## rhombohedral MgYbSe₂ (R-3m, no. 166)
ML-HSE06 results
formation energy: -1.8 eV/atom

## K2ZrSi3O9 (P63/m), Tm atom occupying a K lattice site, optimal growth conditions for forming the defect
ML-r²SCAN with HSE06 band edges results
remark: further charges may be stable
formation energy with Fermi level in mid gap: 0.5 eV